- 1L-WSi2N4 contacted by TiSe2: ML-r2SCAN+rVV10 unrelaxed work of separation W_sep 0.29 J/m2
- 1L-MoSSe (Se side down) contacted by Sn(100): ML-r2SCAN+rVV10 unrelaxed work of separation W_sep 0.41 J/m2
- 1L-PtSe2 contacted by Ru(0001): ML-r2SCAN+rVV10 unrelaxed work of separation W_sep 1.86 J/m2
- monolayer SnS on V(110): ML-r2SCAN+rVV10 unrelaxed work of separation W_sep 4.72 J/m2
- 1L-PtSe2 contacted by Ti(10-11): ML-r2SCAN+rVV10 unrelaxed work of separation W_sep 5.02 J/m2
- 1L-ZrNCl contacted by W(111): ML-r2SCAN+rVV10 unrelaxed work of separation W_sep 0.79 J/m2
- 1L-Bi2Se3 contacted by Zr(10-10): ML-r2SCAN+rVV10 unrelaxed work of separation W_sep 5.83 J/m2
- monolayer MoS2 on Sb(0001): ML-r2SCAN+rVV10 unrelaxed work of separation W_sep 0.26 J/m2
- 1L-h-BN contacted by Pt(111): ML-r2SCAN+rVV10 unrelaxed work of separation W_sep 0.49 J/m2
- 1L-MoSSe (Se side down) contacted by Ta2Se: ML-r2SCAN+rVV10 unrelaxed work of separation W_sep 0.34 J/m2
- 1L-BiOCl contacted by ZrTe2: ML-r2SCAN+rVV10 unrelaxed work of separation W_sep 0.21 J/m2
- 1L-GaS contacted by Ti(0001): ML-r2SCAN+rVV10 unrelaxed work of separation W_sep 5.99 J/m2
- 1L-ZrS3 contacted by Ag(100): ML-r2SCAN+rVV10 unrelaxed work of separation W_sep 0.77 J/m2
- monolayer MoSSe (S side down) on Zr(0001): ML-r2SCAN+rVV10 unrelaxed work of separation W_sep 3.19 J/m2
- 1L-MoSe2 contacted by TaC(100): ML-r2SCAN+rVV10 unrelaxed work of separation W_sep 0.72 J/m2
- 1L-PdSe2 contacted by Pb(100): ML-r2SCAN+rVV10 unrelaxed work of separation W_sep 0.48 J/m2
- 1L-BiOBr contacted by Cu(110): ML-r2SCAN+rVV10 unrelaxed work of separation W_sep 0.55 J/m2
- 1L-PtS2 contacted by Au(110): ML-r2SCAN+rVV10 unrelaxed work of separation W_sep 0.92 J/m2
- monolayer SnSe on Sc(0001): ML-r2SCAN+rVV10 unrelaxed work of separation W_sep 4.24 J/m2
- 1L-MoSSe (Se side down) contacted by In(001): ML-r2SCAN+rVV10 unrelaxed work of separation W_sep 0.41 J/m2
- 1L-MoS2 contacted by Ti3C2Cl2: ML-r2SCAN+rVV10 unrelaxed work of separation W_sep 0.29 J/m2
- monolayer BiOBr on ZrTe2: ML-r2SCAN+rVV10 unrelaxed work of separation W_sep 0.21 J/m2
- 1L-ZrS2 contacted by ZrN(100): ML-r2SCAN+rVV10 unrelaxed work of separation W_sep 1.95 J/m2
- 1L-h-BN contacted by TiTe2: ML-r2SCAN+rVV10 unrelaxed work of separation W_sep 0.25 J/m2
- 1L-α-In2Se3 (octahedral In down) contacted by PdTe2: ML-r2SCAN+rVV10 unrelaxed work of separation W_sep 0.33 J/m2
- monolayer phosphorene on Pt(110): ML-r2SCAN+rVV10 unrelaxed work of separation W_sep 3.75 J/m2
- 1L-PtTe2 contacted by Ru(10-11): ML-r2SCAN+rVV10 unrelaxed work of separation W_sep 2.10 J/m2
- 1L-BiOCl contacted by Cd(0001): ML-r2SCAN+rVV10 unrelaxed work of separation W_sep 0.31 J/m2
- monolayer WSSe (Se side down) on CoSi2(111): ML-r2SCAN+rVV10 unrelaxed work of separation W_sep 0.37 J/m2
- 1L-TiS3 contacted by Re(10-10): ML-r2SCAN+rVV10 unrelaxed work of separation W_sep 5.09 J/m2
- 1L-MoSe2 contacted by VTe2: ML-r2SCAN+rVV10 unrelaxed work of separation W_sep 0.30 J/m2
- 1L-WSi2N4 contacted by Ga(010): ML-r2SCAN+rVV10 unrelaxed work of separation W_sep 0.26 J/m2